| Compound | Theory | Remark | Density [g/cm³] |
|---|---|---|---|
| Y–Zr–O–N glass (31.6 at.% Y, 11.7 at.% Zr, 28.3 at.% O and 28.3 at.% N) | ML-r2SCAN+rVV10 | a learned potential made the glass | 5.15 |